Compound & Method & Remark & Density [g/cm³] \\
\hline
amorphous nickel-chromium-carbon-oxygen (58 at.% Ni, 11 at.% Cr, 14 at.% C and 17 at.% O) & ML-r2SCAN & a learned potential made the glass & 7.1 \\